# A fitted model's guesses for materials that may not exist (not first-principles results)

When a (010)-oriented pseudobrookite TiGa2O5 surface is calculated with ML-DFT (r2SCAN), the filled surface states above valence top is 0.26 eV.

When Sc5Mg2Pt in I4/mmm is calculated with ML-DFT (r2SCAN), the Poisson ratio is 0.28.

When PbPt13InY2Ce in P-31m, trigonal is calculated with ML-r²SCAN+D4, the net moment is 0.00 μB per atom.

When Ir2EuGe2 in I4/mmm, tetragonal is calculated with ML-DFT (r2SCAN), the lowest plasmon is 16 eV.

We ran ML-DFT (r2SCAN) on Y3Mg3Zn2Ga in Pmm2 and found that its lowest plasmon is 13 eV.

We ran ML-DFT (r2SCAN) on amorphous Ti30Co52B12Ta6 (remark: a learned potential made the glass) and found that its mean coordination is 12.

We ran ML-r²SCAN+rVV10 on Pm-3m LuMg(100) on P-3m1 SrMg2As2(0001) and found that its shortest distance across is 2.9 Å.

We ran ML-DFT (r2SCAN) on GaSiO2N in C2/m, monoclinic and found that its Young's modulus is 270 GPa.

When La2AuSn3 in Fmmm is calculated with ML-DFT (r2SCAN), the mean interband ε2 from 800 to 2500 nm is 30.

When ordered Cu3Ta0.5Nb0.5Se4 in F-43m, cubic (at T = 300 K) is calculated with ML-DFT (r2SCAN), the frequency below which heat is carried (50%) is 31 cm-1.

When MnZr2 in I4/mmm, tetragonal is calculated with ML-DFT (r2SCAN), the elastic constant (C66) is 25 GPa.

When In4Mg4Y3Ca in Pmmm, orthorhombic is calculated with ML-DFT (r2SCAN), the sunlight absorbed by an opaque piece is 41 %.

We ran ML-DFT (r2SCAN) on MnBaGe in P4/mmm, tetragonal and found that its size of the spin polarisation at Fermi level is 0 %.

We ran ML-DFT (r2SCAN) on Ru7Hf2 in C2/m, monoclinic and found that its lead of parallel spins over the best other order is -1 meV per magnetic atom.

We ran ML-r²SCAN+rVV10 and r²SCAN on Rb4TlAg3HgTe9 in P-4 and found that its hole polaron binding is 17 meV.

When Al5PdCo4 in P4/mmm, tetragonal is calculated with ML-DFT (r2SCAN), the interband ε2 (3 eV) is 9.

When Al3AgY3 in Imm2, orthorhombic is calculated with ML-DFT (r2SCAN), the states at the Fermi level is 0.61 per eV per atom.

When SnAg2BaGe in P4/nmm, tetragonal is calculated with ML-DFT (r2SCAN), the universal anisotropy index is 0.22.

We ran ML-DFT (r2SCAN) on Co8MgY3 in R3m, rhombohedral and found that its interband ε2 (1.5 eV) is 33.

We ran ML-DFT (r2SCAN) on PaAlCl8 in I-4, tetragonal and found that its electron polaron binding is 254 meV.

When Ni2MnTaO6 in P21/m is calculated with ML-r²SCAN+U, the distance to the next conduction band of its spin is 0.6 eV.

When Cr2CaO4 in Pbcm, orthorhombic is calculated with ML-r²SCAN+U, the vibrational free energy (100 K) is 73 meV/atom.

We ran ML-DFT (r2SCAN) on Pd2PtP in Fmmm and found that its interband ε2 (1 eV) is 34.

When ordered Ca0.2Sr0.8O in C2/m, monoclinic is calculated with ML-r²SCAN+rVV10, the density is 4.8 g/cm³.

We ran ML-r²SCAN+rVV10 shifted to the HSE06 gap on Sn4OSe3 in Pmn2_1, orthorhombic and found that its refractive index at 589 nm (along c) is 4.1.

When GaYbO3 in R-3, rhombohedral is calculated with ML-DFT (r2SCAN), the highest longitudinal phonon frequency at gamma is 647 cm-1.

When Al2AgY6 in Immm, orthorhombic is calculated with ML-DFT (r2SCAN), the volume is 28 Å³ per atom.

We ran ML-DFT (r2SCAN) on Sn2RhY3 in Pnma, orthorhombic and found that its Poisson ratio is 0.29.

We ran ML-r²SCAN+U on ordered Mg1.5Zn0.5PdS3O in Pmc2_1, orthorhombic (at T = 300 K) and found that its heat capacity weighted anharmonic linewidth percent of frequency is 1.9.

When Zn3Ga13 in Cm is calculated with ML-DFT (r2SCAN), the vibrational free energy (200 K) is -12 meV/atom.

When Cu7Mg6RbO10 in I4/mmm, tetragonal is calculated with ML-DFT (r2SCAN), the Young's modulus is 124 GPa.

We ran ML-r²SCAN+rVV10 on LiAsAg2Cl8 in C2/m and found that its estimated least direct gap with spin-orbit coupling is 0.6 eV.